Surrogate-model predictions

* monoclinic HfO2, Y_Hf-Hf_i complex: ML-predicted HSE06 (remark: shallow levels aren't counted) CBM-referenced depth of ε(+1/0) 0.98 eV
* θ-Al2O3 (C2/m), Ca replacing an Al atom paired with Fe at an Al site: estimated HSE06 (remark: shallow levels aren't counted) transition level below conduction band (-1/-2) 2.03 eV
* β-Si3N4, vacant N site adjacent to interstitial vanadium: ML-predicted DFT-HSE06 (remark: shallow levels aren't counted) (+1/+2) defect level below the bottom of the conduction band 4.8 eV
* bromellite (BeO), first-neighbour pair formed by Si at a site normally held by O and substitutional Li on the Be site: surrogate HSE06 (remark: shallow levels aren't counted) E_C − ε(+1/0) 5.61 eV